{"formula": "a-Si0.45Y0.38Sr0.17O0.889N0.5", "xc": "ML-r2SCAN", "remark": "a learned potential made the glass", "energy of formation [eV atom⁻¹]": -2.6}
{"formula": "MgGaAlTiO6", "sg": "#8", "xc": "ML-PBEsol", "ε(0)": 18}
{"formula": "rhombohedral ZnTiO3(0001)/cubic InP(100) stack", "xc": "ML-r2SCAN+rVV10 with HSE06 band edges", "valence band step from the substrate to the film [eV]": -2.5}
{"formula": "BiNHF", "sg": "#29", "xc": "ML-HSE06+D3", "estimated VBM–CBM gap [eV]": 2.7}